Crystal & Symmetry & Theory & Remark & Result \\
\hline
a-SiO$_{2}$/(Po,Mg)O$_{x}$/a-HfO$_{2}$ (Po:Mg = 75:25 in the interlayer) & - & ML-r²SCAN & a learned potential made the glass; this method failed a lab check; the HfO2 is largely crystalline & threshold shift -0.782 V \\
indium monotelluride (100)/Li$_{2}$AgSb(100) & - & ML-r2SCAN+rVV10 & this method failed a lab check & work of separation 0.76 J/m² \\
SiSe$_{2}$S$_{6}$(100) slab & C2/m, #12 & ML-r2SCAN+rVV10 & - & surface energy 0.13 J/m² \\
TiNb$_{2}$MoO$_{10}$ & P2$_{1}$/m, #11 & ML-r²SCAN & without LO-TO splitting & top optical phonon 1013 cm⁻¹ \\
amorphous Al60Mg36Ta4 oxide & - & ML-r²SCAN & a learned potential made the glass & predicted gap with tail states 3.91 eV \\
Mg$_{0.76}$P$_{0.15}$Al$_{0.09}$O$_{x}$ glass & - & ML-r²SCAN & a learned potential made the glass & static dielectric constant 8.9 \\
Tb$_{0.6}$La$_{0.4}$O$_{1.5}$–4H-SiC interface & - & ML-r2SCAN with hybrid band edges & a learned potential made the glass; this method failed a lab check; 4f levels left out & electron barrier -0.12 eV \\
AlH34C26O10 & Cmmm & ML-r2SCAN+rVV10 & - & predicted band gap 1.84 eV \\